Estimates, from a fitted model

This thesis concerns K3Ni3Ge2I4Br9, which has an ML-estimated forbidden gap of 1.74 electronvolts.
Summary
Pr3SbO7
ML-estimated fundamental band gap: 4.62 eV
As a reference point, Rb3SrB7TeO15 has an ML-estimated highest optical mode frequency of 1443 wavenumbers.
Recall that the ML-estimated phononic thermal conductivity of SrSnZnCd2Sb4 is 0.63 W/(m K).
Product: CuRh2Se3.42Te0.58 (Fd-3m)
ML-estimated lattice constant: 10.4 Å
AgBiTeMoO8 is associated with an ML-estimated static dielectric constant of 21.
Working with Sc0.06BeIn1.94O4? Remember its ML-estimated thermal conductivity λ is 4.58 W/(m K).
Se0.39Te0.61 features an ML-estimated elastic stiffness c_12 of 7.5 gigapascals.
IIRC the ML-estimated mean atomic volume of Ba3PrCl3O3 is around 23.0 Å³ per atom.
The reference value for the ML-estimated highest optical phonon frequency of Zn3SrS4 is 351 cm⁻¹.
In Ba2Mn(OTl)6, ML-estimated bulk modulus K is 31.1 GPa.
Cs3Li(MoO4)2 is characterized by an ML-estimated linear coefficient of thermal expansion of 29.0 10⁻⁶/K.